Estimated by a model fitted to DFT

Q: What does estimated r²SCAN+rVV10 give for a Cmcm CaTi₂O₄(021)/C2/m Sb₂AsS₂(201̄) stack (remark: this method failed a lab check: work of separation)?
A: The work of interfacial separation is 1.72 J/m^2.

Q: What does estimated r²SCAN+rVV10 give for a Pm3̄m RuAl(111)/Fm3̄m ThN(100) stack?
A: The work of interfacial separation is 3.8 J/m^2.

Q: What does estimated r²SCAN+rVV10 give for a Fd3̄m Pd₁₃Te₃(111)/I4/mmm ZrH₂(101) stack?
A: The work of interfacial separation is 2.79 J/m^2.

Task: estimate the estimated r²SCAN+rVV10 result for a P6̄m2 MoC(112̄0)/Pmc2₁ ScAlN₂(110) [wurtzite (10-10)] stack (remark: this method failed a lab check: work of separation).
Answer: work of interfacial separation 3.53 J/m^2

Task: estimate the estimated r²SCAN+rVV10 result for a Cmcm YGe₃(010)/Pnma SrNbO₃(010) stack.
Answer: work of interfacial separation 2.98 J/m^2

Task: estimate the estimated r²SCAN+rVV10 result for Pmna PdP2O6(010) on P21/c As2Se3(010).
Answer: work of interfacial separation 0.34 J/m^2

Task: estimate the estimated r²SCAN+rVV10 result for an I4/mmm Ba₂ZnN₂(110)/C2/c Ta₂O₅(100) stack.
Answer: work of interfacial separation 1.18 J/m^2

Task: estimate the estimated r²SCAN+rVV10 result for a P6/mmm MgB₂(101̄0)/Fm3̄m Pd(111) stack.
Answer: work of interfacial separation 4.28 J/m^2

Q: What does estimated r²SCAN+rVV10 give for P63/m Nb3S4(10-10) on I4/mcm V5Si3(101)?
A: The work of interfacial separation is 2.62 J/m^2.

Task: estimate the estimated r²SCAN+rVV10 result for a P2₁/c Pt₅Se₄(001)/Fd3̄m Si(111) stack (remark: this method failed a lab check: work of separation).
Answer: work of interfacial separation 1.98 J/m^2

Q: What does estimated r²SCAN+rVV10 give for a Fm3̄m LiI(100)/P6₃/mmc WSe₂(0001) stack?
A: The work of interfacial separation is 0.26 J/m^2.

Task: estimate the estimated r²SCAN+rVV10 result for a P6/mmm YCu₅(112̄1)/Im3̄m Mo(110) stack.
Answer: work of interfacial separation 3.58 J/m^2

Q: What does estimated r²SCAN+rVV10 give for a C2/c LaNbO₄(221̄)/I4̄2m Ag₂BaGeS₄(100) stack?
A: The work of interfacial separation is 1 J/m^2.

Task: estimate the estimated r²SCAN+rVV10 result for P63/mmc Ta2GaC(0001) on Pm-3m TiTc(110).
Answer: work of interfacial separation 5.63 J/m^2

Task: estimate the estimated r²SCAN+rVV10 result for a P4/mmm CuAu(110)/I4/mmm Sm₂O₂Te(103) stack (remark: this method failed a lab check: work of separation).
Answer: work of interfacial separation 1.23 J/m^2

Q: What does estimated r²SCAN+rVV10 give for Pm-3m YAg(100) on P-3m1 Hf2N2S(0001) (remark: this method failed a lab check: work of separation)?
A: The work of interfacial separation is 2.49 J/m^2.

Task: estimate the estimated r²SCAN+rVV10 result for an Im3̄m W(110)/P4₂/mnm RuO₂(100) stack.
Answer: work of interfacial separation 4.91 J/m^2

Task: estimate the estimated r²SCAN+rVV10 result for Hf(0001) on MgO(001) (rock salt structure) (remark: this method failed a lab check: a work of adhesion's change between two substrates).
Answer: work of separation (WoS) 1.18 J/m^2

Task: estimate the estimated r²SCAN+rVV10 result for an I4₁md NbAs(001)/Pbam Pb₃O₄(100) stack (remark: this method failed a lab check: work of separation).
Answer: work of interfacial separation 3.69 J/m^2

Q: What does estimated r²SCAN+rVV10 give for Fddd Ag2SO4(001) on Pmn21 Cu2ZnSiS4(110)?
A: The work of interfacial separation is 0.76 J/m^2.

Task: estimate the estimated r²SCAN+rVV10 result for P-3m1 La2O2S(0001) on P4/nmm BaHI(001).
Answer: work of interfacial separation 0.21 J/m^2

Q: What does estimated r²SCAN+rVV10 give for a P6₃/mmc Re(0001)/Pnma CuSbS₂(001) stack (remark: this method failed a lab check: work of separation)?
A: The work of interfacial separation is 2.46 J/m^2.

Q: What does estimated r²SCAN+rVV10 give for an Aem2 Ta₃S₂(010)/P4/nmm CuMnAs(001) stack?
A: The work of interfacial separation is 1.17 J/m^2.

Task: estimate the estimated r²SCAN+rVV10 result for a R3̄m RbSmO₂(101̄1)/P6₃mc CdBr₂(0001) stack.
Answer: work of interfacial separation 0.3 J/m^2

Q: What does estimated r²SCAN+rVV10 give for a Ccce AuSn₄(110)/Im3̄m W(110) stack?
A: The work of interfacial separation is 2.89 J/m^2.

Q: What does estimated r²SCAN+rVV10 give for Fm-3m Ir(111) on R-3 CaPtF6(01-12) (remark: this method failed a lab check: work of separation)?
A: The work of interfacial separation is 0.81 J/m^2.

Q: What does estimated r²SCAN+rVV10 give for P63/mmc Nb2AlC(0001) on P6/mmm LaGa2(0001)?
A: The work of interfacial separation is 3.74 J/m^2.

Q: What does estimated r²SCAN+rVV10 give for a P4/mmm FePt(100)/Fd3̄m LaPt₂(111) stack?
A: The work of interfacial separation is 3.32 J/m^2.

Task: estimate the estimated r²SCAN+rVV10 result for Pn-3m Ag2O(100) on P213 RuSi(100).
Answer: work of interfacial separation 3.31 J/m^2

Q: What does estimated r²SCAN+rVV10 give for a P6₃/mmc V₂AlC(0001)/Pnma BaCu₂Se₂(001) stack (remark: this method failed a lab check: work of separation)?
A: The work of interfacial separation is 3.24 J/m^2.

Task: estimate the estimated r²SCAN+rVV10 result for Fm-3m Ir(110) on P63/mmc Cd(0001).
Answer: work of interfacial separation 3.22 J/m^2

Task: estimate the estimated r²SCAN+rVV10 result for a P6/mmm SrAg₅(101̄0)/P6₃/mmc AuSn(101̄0) stack.
Answer: work of interfacial separation 1.92 J/m^2